Formula, Space group, Functional, Elastic constant (C13) [GPa]
NaV3Ni3WO13, No. 15, ML-r2SCAN+U, 81
CuIn2AsTe2, I-4m2, ML-DFT-r2SCAN, 43
SrPdCuSi2, No. 123, ML-DFT-r2SCAN, 69
InTaSi, No. 139, ML-DFT-r2SCAN, 62
Cs2AlH3P4O14, No. 14, ML-DFT-r2SCAN, 20
ZrAl3Si4Ni, No. 12, ML-DFT-r2SCAN, 69
Tc3Bi8P7, No. 99, ML-DFT-r2SCAN, 22
Ti2PdPtCu2Si2, P-4m2, ML-DFT-r2SCAN, 174
Tl2NiMoC2O9, No. 8, ML-DFT-r2SCAN, 34
Ca2ZnAg, No. 8, ML-DFT-r2SCAN, 24
SrRh6Bi4, No. 187, ML-DFT-r2SCAN, 107
TiZrNiAs, No. 11, ML-DFT-r2SCAN, 97
BaAl15Si3Ni11, P6/mmm, ML-DFT-r2SCAN, 63
Sr4CaZn2Sb, P4/mmm, ML-DFT-r2SCAN, 16
Nb3Tl2CO4, R-3m, ML-DFT-r2SCAN, 39
Mo2TaGeN, No. 123, ML-DFT-r2SCAN, 166
MgTi2Ta2, No. 127, ML-DFT-r2SCAN, 93
Sn3Bi2O8, No. 160, ML-DFT-r2SCAN, 56
Sc2Ni2P3, No. 63, ML-DFT-r2SCAN, 92
Mg4PtPd, No. 123, ML-DFT-r2SCAN, 60
SrYAl3O7, P21, ML-DFT-r2SCAN, 72
CoSbS3, No. 62, ML-DFT-r2SCAN, 27
GaIr4C4, No. 142, ML-DFT-r2SCAN, 177
Zr4FePt3, No. 123, ML-DFT-r2SCAN, 134